Estimates from a network trained on simulations for real and hypothetical materials.

[ML-r²SCAN+rVV10] a-Si–Al–Sr–O–N (25.2 at.% Si, 13.2 at.% Al, 2.9 at.% Sr, 29.3 at.% O and 29.3 at.% N) (remark: a learned potential made the glass): formation energy E_f = -2.1 eV per atom
[ML-r²SCAN+rVV10] a-C:H (68 at.% C and 32 at.% H, 2.654 g/cm3) (remark: a learned potential made the glass): formation energy E_f = 0.3 eV per atom
[ML-r²SCAN+rVV10] a-Ti–Nb–O (18.7 at.% Ti, 12.5 at.% Nb and 68.8 at.% O) (remark: a learned potential made the glass): formation energy E_f = -3.1 eV per atom
[ML-r²SCAN+rVV10] amorphous Si71Sn29 oxynitride with 29% N (remark: a learned potential made the glass): formation energy E_f = -2.0 eV per atom
[ML-r²SCAN+rVV10] a-In–Sn–P–O (19.2 at.% In, 10.7 at.% Sn, 5.7 at.% P and 64.4 at.% O) (remark: a learned potential made the glass): formation energy E_f = -1.9 eV per atom
[ML-r²SCAN+rVV10] a-Sn–In–Zn–O (19 at.% Sn, 13.4 at.% In, 4.8 at.% Zn and 62.8 at.% O) (remark: a learned potential made the glass): formation energy E_f = -1.7 eV per atom
[ML-r²SCAN+rVV10] As–Te–Se–S glass (11 at.% As, 73 at.% Te, 6 at.% Se and 10 at.% S) (remark: a learned potential made the glass): formation energy E_f = 0.1 eV per atom
[ML-r²SCAN+rVV10] a-AlYS (atomic ratio Al:Y:S = 44:18:38) (remark: a learned potential made the glass): formation energy E_f = -1.3 eV per atom
[ML-r2SCAN meta-GGA] amorphous FeTaSi alloy (atomic ratio Fe:Ta:Si = 64:8:28) (remark: a learned potential made the glass): formation energy E_f = -0.1 eV per atom
[ML-r²SCAN+rVV10] a-CTe₉ (2.130 g/cm3) (remark: a learned potential made the glass): formation energy E_f = 0.2 eV per atom
[ML-r²SCAN+rVV10] amorphous Ga75Al25 oxide (remark: a learned potential made the glass): formation energy E_f = -2.3 eV per atom
[ML-r2SCAN meta-GGA] amorphous NiMoB alloy (atomic ratio Ni:Mo:B = 77:5:18) (remark: a learned potential made the glass): formation energy E_f = 0.0 eV per atom
[ML-r²SCAN+rVV10] amorphous Al78Cu22 oxide (remark: a learned potential made the glass): formation energy E_f = -2.9 eV per atom
[ML-r²SCAN+rVV10] amorphous Al52Si37Ti11 oxide (remark: a learned potential made the glass): formation energy E_f = -3.1 eV per atom
[ML-r²SCAN+rVV10] a-Si–Al–Y–O (18.5 at.% Si, 14.9 at.% Al, 2.9 at.% Y and 63.7 at.% O) (remark: a learned potential made the glass): formation energy E_f = -3.1 eV per atom
[ML-r²SCAN+rVV10] a-Al–Ta–Ba–O (14.1 at.% Al, 12.6 at.% Ta, 10.4 at.% Ba and 63 at.% O) (remark: a learned potential made the glass): formation energy E_f = -3.2 eV per atom